| Formula | Symmetry | System | Functional | Remark | Result |
|---|---|---|---|---|---|
| amorphous Si59Sr34La7 oxide | - | - | ML-r²SCAN | a learned potential made the glass | estimated gap with tail states 4.4 eV |
| Fd-3m Gd2Ti2O7(110) on P-3m1 MgBe2N2(0001) | - | - | ML-r²SCAN+rVV10 with HSE06 band edges | 4f levels left out | valence offset (film less substrate) -2.5 eV |
| Cu₄MnSe₄ | No. 215 | (100) face | ML-r²SCAN | - | work function 5.3 eV |
| Fm-3m Li2S(110) on P21/c La2Si2O7(011) | - | - | ML-r²SCAN+rVV10 | this method failed a lab check | work of separation 1.0 J/m² |
| BaOs₂Si₂ | No. 139 | - | ML-r²SCAN | without LO-TO splitting | highest zone-center phonon 390 cm⁻¹ |
| Ca₄Tl₂Ga₃Pb₁₄Au | No. 123 | - | ML-r²SCAN | - | shear modulus 10 GPa |
| Ca(001)/SrF₂(111) interface | - | - | ML-r²SCAN+rVV10 with HSE06 band edges | - | electron barrier 1.3 eV |
| Be₂GeO₄ | No. 7 | - | ML-r²SCAN, quasi-harmonic to first order | - | mean linear thermal expansion at 300 K by r2SCAN 4 10⁻⁶/K |
| Na₀.₅K₀.₅NbO₃/Ca₀.₅Sr₀.₅HfO₃ heterojunction, strained to YScO₃ (001) | - | - | an ML model of a dielectric-dependent hybrid + SOC | this method failed a lab check | hole barrier from the first layer into the second 0.4 eV |
| AgBi(CO3)2 | R3m | (11-20) surface | ML-r²SCAN | - | ionization energy 6.0 eV |
| Pm-3m MgPd(110) on I4/mmm TiAl3(112) | - | - | ML-r²SCAN+rVV10 | this method failed a lab check | work of separation 2.7 J/m² |
| Al₃Rh | No. 221 | - | ML-r²SCAN | - | shear modulus 46 GPa |
| β-Al1.25In0.5Ga0.25O3/β-Al0.75In0.25GaO3 on β-Ga2O3(010) | - | - | an ML model of a dielectric-dependent hybrid + SOC | this method failed a lab check | hole barrier from the first layer into the second -0.2 eV |
| amorphous Si51K29Na14P6 oxide | - | - | ML-r²SCAN+rVV10 | a learned potential made the glass | formation energy -2.7 eV/atom |
| LaNiRhAs₂ | No. 129 | - | ML-r²SCAN | - | plasma frequency 3.5 eV |
| KCuO | No. 139 | (001) face | ML-r²SCAN+rVV10 | - | ionization energy 3.2 eV |